Surrogate-model predictions

With ML-estimated HSE, we obtain for the (V(O)–Ga(La)) defect complex in hexagonal La2O3 [P-3m1] (remark: shallow levels aren't counted) a charge-state transition level (2-/-) under the CBM of 0.84 eV.
Calculations on the (Re(Zr)–P(O)) defect complex in baddeleyite (ZrO2) with ML-estimated HSE (remark: shallow levels aren't counted) yield a charge-state transition level (2-/-) referenced to the VBM of 4.82 eV.